Approximate values from a learned model for real and hypothetical materials (not simulated directly).

a-Ga<sub>6</sub>Si<sub>16</sub>Se<sub>48</sub>Te<sub>30</sub> by ML-HSE06 (remark: a learned potential made the glass) -> predicted gap without tail states 1.9 eV
rock-salt potassium iodide (100)/indium monoselenide (0001) [P6<sub>3</sub>/mmc] junction by ML-r2SCAN+rVV10 (remark: this method failed a lab check) -> work of separation 0.2 J/m²